ML-estimated static dielectric constant of NbV0.006Cu0.007Bi0.97Sb0.03O4.022 is 57 at RT.
- Hf0.16Ba0.84Ge: ML-estimated Young's modulus ~ 36.6 GPa
As a reference point, BaS0.6Se0.4 has an ML-estimated bandgap of 3.1 eV.
The ML-estimated work function Φ of K(CoO)2 is generally given as 2.33 eV.
Nd2In4O9 displays an ML-estimated modulus of rigidity of 56 GPa.
Meanwhile, the ML-estimated thermal conductivity of La2MgSi2 is 1.89 W/(m K).
IIRC the ML-estimated elastic constant C11 of GaP0.99O0.01 (P63mc) is around 170 gigapascals.
If I recall correctly, Ta4Ho2ZnO14 has an ML-estimated incompressibility of 217 GPa.